A fitted model's guesses for real and hypothetical materials:

Compound, Symmetry, System, Theory, Remark, Result
"P6/mmm TiB2(0001) on Pm-3m MgAg(110), fit 3", -, -, ML-r2SCAN+rVV10, -, contact potential across the interface 1.38 eV
monoclinic Co₃Se₄, -, -, ML-r²SCAN, -, unsigned degree of spin polarisation at EF 0.0 %
Rb₂NpF₇, C2/c, -, ML-r2SCAN+U, -, spontaneous magnetization 0.140 T
Cs2KNpCl6, R-3m, -, ML-r2SCAN+rVV10 shifted to the HSE06 gap, -, refractive index extrapolated to infinite wavelength 1.61
FeNi₆Al, I4mm, -, ML-r²SCAN, -, cohesive energy (E_coh) 4.74 eV per atom
As2HgSiS4, Pmn21, "Hg on As's site, in the growth that favours it most", ML-r2SCAN with HSE06 band edges, further charges may be stable, defect formation energy of the -1 charge state for EF at the valence band edge 1.58 eV
MgTa₃Ru₄, Pmmm, -, ML-r²SCAN, -, ρλ 19.8 ×10⁻¹⁶ Ω m²
NaSrNiN₂, Pnma, -, ML-r²SCAN, -, total magnetic moment per atom 0.001 μ_B/atom